# Values estimated by a neural network for known or invented materials (not calculations)

an ML model of the study of adsorption in HSE06 (starting from r²SCAN's structures) predicts that the orthorhombic Bi2 Mg6 O9(001) surface in Aem2, #39 has an OH adsorption energy (HSE06) of 1.60 eV. ML-RPBE gives the orthorhombic Bi1 P2 Th1 Ti8(010) surface in Amm2, #38 a H adsorption energy (RPBE) of -1.09 eV. ML-BEEF-vdW, on RPBE's structures gives the tetragonal Hf1 In3(114) surface in I4/mmm, #139 an adsorption energy ΔE_S calculated with the BEEF-vdW functional of -1.94 eV. ML-RPBE predicts that the monoclinic Bi1 O2 Rb1(110) surface in C2/c, #15 has a N adsorption energy (RPBE) of 2.56 eV. ML-RPBE predicts that the monoclinic P2 S3 Sb1 Sc6(111) surface in C2/m, #12 has a C adsorption energy (RPBE) of 3.30 eV. ML-DFT-r2SCAN predicts that the monoclinic Co1 Zn3 Zr1(010) surface in P2_1/m, #11 has a r2SCAN-calculated carbon adsorption energy ΔE_C of 2.13 eV. an ML model of the study of adsorption in HSE06+D4 (starting from r²SCAN's structures) gives the tetragonal Ag2 Cs2 Se4 Zr1(110) surface in P4_32_12, #96 a ΔE_ads of O (HSE06-D4) of 1.66 eV. ML-RPBE predicts that the (100) surface of Ti8ZnSb2 in C2/m has a ΔE_ads(CO) at the RPBE level of -2.86 eV. ML-DFT-r2SCAN predicts that the tetragonal Ir1 Ni5 Si1(113) surface in P4/mmm, #123 has a r2SCAN-calculated oxygen adsorption energy ΔE_O of -0.28 eV. ML-RPBE predicts that the hexagonal Ca1 In1 Y1(0001) surface in P6_3/mmc, #194 has a ΔE_ads(CO) at the RPBE level of -1.56 eV. ML-DFT-r2SCAN predicts that the monoclinic Ba5 In1(110) surface in C2/m, #12 has a NH3 adsorption energy (r2SCAN) of -0.63 eV. ML-RPBE gives the (112) surface of LaRuCuSn2 in P4/nmm an O adsorption energy (RPBE) of -0.54 eV. ML-RPBE predicts that the orthorhombic Ca2 Rh1 Y1(001) surface in Amm2, #38 has a N adsorption energy (RPBE) of -1.06 eV. an ML model of the study of adsorption in HSE06+D4 (starting from r²SCAN's structures) gives the monoclinic Rh3 Sb2 Se2(001) surface in C2/m, #12 a ΔE_ads(NH3) at the HSE06-D4 level of -0.88 eV. ML-DFT-r2SCAN gives the (010) surface of CoSnSb in Pmn21 a r2SCAN-calculated fluorine adsorption energy ΔE_F of -0.49 eV. ML-DFT-r2SCAN gives the tetragonal F1 Fe5 Si2(001) surface in I4/mcm, #140 a COOH adsorption energy (r2SCAN) of -1.32 eV. ML-DFT-r2SCAN gives the monoclinic Al1 Cu1 O1 S1(100) surface in P2_1/c, #14 a r2SCAN-calculated hydrogen adsorption energy ΔE_H of 0.98 eV. ML-RPBE predicts that the (311) surface of Li2CuAs in F-43m has a H adsorption energy (RPBE) of 0.15 eV. an ML model of the study of adsorption in HSE06+D4 (starting from r²SCAN's structures) predicts that the orthorhombic Ir1 Nb1 Sb1(210) surface in Pnma, #62 has a ΔE_ads of H (HSE06-D4) of -0.85 eV. an ML model of the study of adsorption in HSE06+D4 (starting from r²SCAN's structures) gives the trigonal Ca2 Mg1 P4 Zn3(02-21) surface in P-3m1, #164 a ΔE_ads(CO) at the HSE06-D4 level of -0.51 eV. ML-RPBE gives the (111) surface of BiSbO3 in Ibca a C adsorption energy (RPBE) of 4.65 eV. an ML model of the study of adsorption in HSE06 (starting from r²SCAN's structures) predicts that the rhombohedral Ga1 Mn4 Ni4 Rh1(11-20) surface in R3m, #160 has a HSE06 ΔE_ads(H) of -0.78 eV. an ML model of the study of adsorption in HSE06+D4 (starting from r²SCAN's structures) predicts that the triclinic Co13 Ge2(113) surface in P-1, #2 has a ΔE_ads(COOH) at the HSE06-D4 level of -1.45 eV. ML-DFT-r2SCAN predicts that the tetragonal Cr3 Cu20 In2 Os2 Sn3(101) surface in I-42m, #121 has a COOH adsorption energy (r2SCAN) of -1.60 eV.